Estimates for ideal, clean interfaces

Crystal  Functional  Separation work [J m⁻²]
Cc Cu2SiSe3(010) on I-42d CuGaS2(101)  surrogate r²SCAN+rVV10  0.39
cubic LaPt₂(110) grown on hexagonal Tc(0001)  surrogate r²SCAN+rVV10  3.46